Co2ZrIr9 in P4/mmm, #123; ML-DFT-r2SCAN; bulk modulus K 305 GPa
LuBi3TeSe3F4 in Pc, #7; ML-DFT-r2SCAN; r2SCAN electronic dielectric constant 9.5